Learned estimates of DFT results for known or invented materials (not simulated directly)

With ML-r²SCAN, we obtain for the a-HfO2–SbRu interface (remark: a learned potential made the glass; this method failed a lab check) a WF_eff of 4.7 eV.
With ML-r²SCAN, we obtain for BeY on amorphous HfSiO4 with 7 O/nm² between them (remark: a learned potential made the glass; this method failed a lab check) a WF_eff of 3.7 eV.
With ML-r²SCAN, we obtain for the a-ZrO2–crystalline MoVN2 interface, interfacial oxygen 7 nm⁻² (remark: a learned potential made the glass; this method failed a lab check) a WF_eff of 5.3 eV.
Calculations on the a-Al2O3–Y3Ir interface, interfacial oxygen 4.5 nm⁻² with ML-r²SCAN (remark: a learned potential made the glass; this method failed a lab check) yield a WF_eff of 3.2 eV.
With ML-r²SCAN, we obtain for the a-Al2O3–Mn3W interface (remark: a learned potential made the glass; this method failed a lab check) a WF_eff of 4.1 eV.
With ML-r²SCAN, we obtain for largely disordered PtTi on amorphous Al2O3 with 4.5 O/nm² between them (remark: a learned potential made the glass; this method failed a lab check) a WF_eff of 4.4 eV.
Calculations on the a-ZrO2–largely disordered YNb interface, interfacial oxygen 7 nm⁻² with ML-r²SCAN (remark: a learned potential made the glass; this method failed a lab check) yield a WF_eff of 3.5 eV.
Calculations on the a-Al2O3–PdRu interface with ML-r²SCAN (remark: a learned potential made the glass; this method failed a lab check) yield a WF_eff of 4.7 eV.